Machine-learning estimates, not calculations

1. α-BeO, Hf_Be-V_Be pair: estimated HSE06 reaction energy gain for Hf_Be(+1) + v_Be(-2) → Hf_Be–v_Be(-1) 1.91 eV